# Values estimated by a neural network for real and hypothetical materials (not simulated directly)

Compound, Space group, System, Theory, Remark, Result
Cs₂LiAlF₆, P2/m, "(010) slab, from the bulk band edges", ML-HSE, -, VBM depth below vacuum 8.56 eV
amorphous As₀.₂₇Sb₀.₁Se₀.₆₃, -, -, ML-r2SCAN+D3, a learned potential made the glass, energy of formation -0.05 eV per atom
crystalline ReTa in contact with amorphous HfO₂, -, -, ML-r²SCAN, a learned potential made the glass; this method failed a lab check, effective work function 3.95 eV
Lu₂MoO₅, Cmcm, "point defect V(O)[0], oxygen-rich environment", ML-HSE, -, formation energy E_f 5.32 eV
MgScInSe4, Imma, "(101) surface, from the bulk band edges", ML-r²SCAN, -, VBM depth below vacuum 5.25 eV
Fe₂₀Al₃B₆, Fm3̄m, -, ML-r²SCAN, without LO-TO splitting, ω_max(Γ) 617 cm^-1
CaScZn4Pt4Au26, P4/mmm, -, ML-r²SCAN, -, resistivity ρ at 300 K 11.6 μΩ·cm
NaSrTlF₆, P4₂nm, -, ML-r²SCAN, -, electron band mass 0.86 mₑ
LiIn₃Ga₃Ag₄AuS₁₂, I4̄, "point defect Mg(Ga), in the growth environment that most promotes this defect", ML-r2SCAN+rVV10 with HSE06 band edges, further charges may be stable, defect formation energy at mid-gap 0.48 eV
"amorphous hafnium boron oxynitride (B/(Hf+B) = 0.16, N/(N+O) = 0.5)", -, -, ML-r2SCAN+rVV10, a learned potential made the glass, ρ 9.25 g/cm³
NaAlGe, P4/nmm, (001) slab, ML-r2SCAN+rVV10, -, work function 2.16 eV
Sr₄P₂O, I4/mmm, "(101) slab, from the bulk band edges", ML-r²SCAN, -, VBM depth below vacuum 2.42 eV
kesterite Cu₂MgSnSe₄, -, "point defect Sb(Sn), in the growth environment that most promotes this defect", ML-r2SCAN with HSE06 band edges, further charges may be stable, defect formation energy at mid-gap 0.69 eV
GaVSe2O8, P21/c, -, ML-r2SCAN+U and HSE06, -, ε(0) 8.5
BaCaTi2O6, I4mm, "Ba and Ca on each other's sites, charge: 0", ML-r²SCAN, -, antisite pair formation energy (nearby sites) -0.06 eV
fcc Pt, -, dilute V solute, ML-r²SCAN, -, E_sol relative to the pure solute element -2.62 eV